compound	functional	remark	result
La0.5Bi0.5Sc0.5Y0.5O3/LaScO3 on PrScO3(001)	an ML model of a dielectric-dependent hybrid + spin-orbit coupling	this method failed a lab check	conduction band offset (LaScO3 relative to La0.5Bi0.5Sc0.5Y0.5O3) 1.46 eV
LaScO3–PbZr0.75Ti0.25O3 heterointerface (substrate: BaTiO3(001))	an ML model of a dielectric-dependent hybrid + spin-orbit coupling	this method failed a lab check	conduction band offset (PbZr0.75Ti0.25O3 relative to LaScO3) -2.19 eV
PbSnO3–BaZr0.5Ti0.5O3 heterointerface (substrate: BaTi0.25Ge0.75O3(001))	an ML model of a dielectric-dependent hybrid + spin-orbit coupling	this method failed a lab check	conduction band offset (BaZr0.5Ti0.5O3 relative to PbSnO3) 0.39 eV
SrSnO3–NaTaO3 heterointerface (substrate: SrTiO3(001))	an ML model of a dielectric-dependent hybrid + spin-orbit coupling	this method failed a lab check	conduction band offset (NaTaO3 relative to SrSnO3) 0.01 eV
PbHf0.75Ti0.25O3/LaScO3 on SrTiO3(001)	an ML model of a dielectric-dependent hybrid + spin-orbit coupling	this method failed a lab check	conduction band offset (LaScO3 relative to PbHf0.75Ti0.25O3) 2.22 eV
Sr0.5Pb0.5SnO3–CaHfO3 heterointerface (substrate: SrTiO3(001))	an ML model of a dielectric-dependent hybrid + spin-orbit coupling	this method failed a lab check	conduction band offset (CaHfO3 relative to Sr0.5Pb0.5SnO3) 2.40 eV
Ca0.5Pb0.5TiO3/LaAlO3 on YGaO3(001)	an ML model of a dielectric-dependent hybrid + spin-orbit coupling	this method failed a lab check	conduction band offset (LaAlO3 relative to Ca0.5Pb0.5TiO3) 1.85 eV
AgTaO3–BiGaO3 heterointerface (substrate: LaScO3(001))	an ML model of a dielectric-dependent hybrid + spin-orbit coupling	this method failed a lab check	conduction band offset (BiGaO3 relative to AgTaO3) 0.03 eV
β-Al1.5In0.5O3–β-In0.25Ga1.75O3 heterointerface (substrate: β-In0.25Ga1.75O3(−201))	an ML model of a dielectric-dependent hybrid + spin-orbit coupling	this method failed a lab check	conduction band offset (β-In0.25Ga1.75O3 relative to β-Al1.5In0.5O3) -1.04 eV
β-Al1.5Ga0.5O3/β-Al1.5In0.5O3 on β-Ga2O3(010)	an ML model of a dielectric-dependent hybrid + spin-orbit coupling	this method failed a lab check	conduction band offset (β-Al1.5In0.5O3 relative to β-Al1.5Ga0.5O3) -0.66 eV
Ca0.5Pb0.5SnO3–BaZrO3 heterointerface (substrate: K0.5Ag0.5TaO3(001))	an ML model of a dielectric-dependent hybrid + spin-orbit coupling	this method failed a lab check	conduction band offset (BaZrO3 relative to Ca0.5Pb0.5SnO3) 0.74 eV
Ba0.5Pb0.5ZrO3–CaSnO3 heterointerface (substrate: NaTaO3(001))	an ML model of a dielectric-dependent hybrid + spin-orbit coupling	this method failed a lab check	conduction band offset (CaSnO3 relative to Ba0.5Pb0.5ZrO3) -0.13 eV
KTaO3/SrSnO3 on SrZr0.75Sn0.25O3(001)	an ML model of a dielectric-dependent hybrid + spin-orbit coupling	this method failed a lab check	conduction band offset (SrSnO3 relative to KTaO3) -0.01 eV
β-Al0.75In0.25GaO3/β-In0.5Ga1.5O3 on β-Al0.75In0.25GaO3(−201)	an ML model of a dielectric-dependent hybrid + spin-orbit coupling	this method failed a lab check	conduction band offset (β-In0.5Ga1.5O3 relative to β-Al0.75In0.25GaO3) -0.66 eV
YScO3–YInO3 heterointerface (substrate: SrTiO3(001))	an ML model of a dielectric-dependent hybrid + spin-orbit coupling	this method failed a lab check	conduction band offset (YInO3 relative to YScO3) -1.76 eV
β-Al0.75Ga1.25O3–β-Al1.5In0.5O3 heterointerface (substrate: β-Al0.5Ga1.5O3(001))	an ML model of a dielectric-dependent hybrid + spin-orbit coupling	this method failed a lab check	conduction band offset (β-Al1.5In0.5O3 relative to β-Al0.75Ga1.25O3) 0.12 eV
KSbO3/AgTaO3 on K0.5Ag0.5TaO3(001)	an ML model of a dielectric-dependent hybrid + spin-orbit coupling	this method failed a lab check	conduction band offset (AgTaO3 relative to KSbO3) 2.71 eV
β-Al0.5In0.25Ga1.25O3–β-Al0.75Ga1.25O3 heterointerface (substrate: β-Al1.5Ga0.5O3(−201))	an ML model of a dielectric-dependent hybrid + spin-orbit coupling	this method failed a lab check	conduction band offset (β-Al0.75Ga1.25O3 relative to β-Al0.5In0.25Ga1.25O3) 0.44 eV
Ba0.5Sr0.5ZrO3–Ba0.5Sr0.5Sn0.75Ge0.25O3 heterointerface (substrate: PbSnO3(001))	an ML model of a dielectric-dependent hybrid + spin-orbit coupling	this method failed a lab check	conduction band offset (Ba0.5Sr0.5Sn0.75Ge0.25O3 relative to Ba0.5Sr0.5ZrO3) -2.46 eV
β-Al0.5In0.25Ga1.25O3–β-AlIn0.25Ga0.75O3 heterointerface (substrate: β-Al0.75Ga1.25O3(001))	an ML model of a dielectric-dependent hybrid + spin-orbit coupling	this method failed a lab check	conduction band offset (β-AlIn0.25Ga0.75O3 relative to β-Al0.5In0.25Ga1.25O3) 0.36 eV
BaTiO3–Sr0.5Pb0.5Zr0.25Sn0.75O3 heterointerface (substrate: K0.5Ag0.5NbO3(001))	an ML model of a dielectric-dependent hybrid + spin-orbit coupling	this method failed a lab check	conduction band offset (Sr0.5Pb0.5Zr0.25Sn0.75O3 relative to BaTiO3) 1.42 eV
K0.5Na0.5Nb0.5Sb0.5O3–PbTiO3 heterointerface (substrate: Ba0.5Ca0.5HfO3(001))	an ML model of a dielectric-dependent hybrid + spin-orbit coupling	this method failed a lab check	conduction band offset (PbTiO3 relative to K0.5Na0.5Nb0.5Sb0.5O3) -0.52 eV
KNbO3–LaSc0.75Lu0.25O3 heterointerface (substrate: PrScO3(001))	an ML model of a dielectric-dependent hybrid + spin-orbit coupling	this method failed a lab check	conduction band offset (LaSc0.75Lu0.25O3 relative to KNbO3) 3.40 eV
β-Al1.5Ga0.5O3–β-AlGaO3 heterointerface (substrate: β-Ga2O3(001))	an ML model of a dielectric-dependent hybrid + spin-orbit coupling	this method failed a lab check	conduction band offset (β-AlGaO3 relative to β-Al1.5Ga0.5O3) -0.37 eV
K0.5Ag0.5NbO3–Ba0.5Ca0.5Zr0.25Hf0.75O3 heterointerface (substrate: LaInO3(001))	an ML model of a dielectric-dependent hybrid + spin-orbit coupling	this method failed a lab check	conduction band offset (Ba0.5Ca0.5Zr0.25Hf0.75O3 relative to K0.5Ag0.5NbO3) 2.53 eV
Sr0.5Ca0.5HfO3–SrHf0.75Sn0.25O3 heterointerface (substrate: K0.5Ag0.5TaO3(001))	an ML model of a dielectric-dependent hybrid + spin-orbit coupling	this method failed a lab check	conduction band offset (SrHf0.75Sn0.25O3 relative to Sr0.5Ca0.5HfO3) 0.16 eV
Y0.5Bi0.5LuO3–SrSnO3 heterointerface (substrate: SrTiO3(001))	an ML model of a dielectric-dependent hybrid + spin-orbit coupling	this method failed a lab check	conduction band offset (SrSnO3 relative to Y0.5Bi0.5LuO3) -1.46 eV
LaLuO3/Ba0.5Sr0.5Zr0.25Ti0.75O3 on LaInO3(001)	an ML model of a dielectric-dependent hybrid + spin-orbit coupling	this method failed a lab check	conduction band offset (Ba0.5Sr0.5Zr0.25Ti0.75O3 relative to LaLuO3) -3.45 eV
NaSbO3–SrSnO3 heterointerface (substrate: BaTiO3(001))	an ML model of a dielectric-dependent hybrid + spin-orbit coupling	this method failed a lab check	conduction band offset (SrSnO3 relative to NaSbO3) 1.53 eV
La0.5Bi0.5Al0.25Sc0.75O3–PbTiO3 heterointerface (substrate: K0.5Ag0.5TaO3(001))	an ML model of a dielectric-dependent hybrid + spin-orbit coupling	this method failed a lab check	conduction band offset (PbTiO3 relative to La0.5Bi0.5Al0.25Sc0.75O3) -1.06 eV
KSbO3/PbTiO3 on La0.5Y0.5ScO3(001)	an ML model of a dielectric-dependent hybrid + spin-orbit coupling	this method failed a lab check	conduction band offset (PbTiO3 relative to KSbO3) 2.33 eV
β-In0.25Ga1.75O3/β-Al1.25Ga0.75O3 on β-Al1.25Ga0.75O3(−201)	an ML model of a dielectric-dependent hybrid + spin-orbit coupling	this method failed a lab check	conduction band offset (β-Al1.25Ga0.75O3 relative to β-In0.25Ga1.75O3) 1.26 eV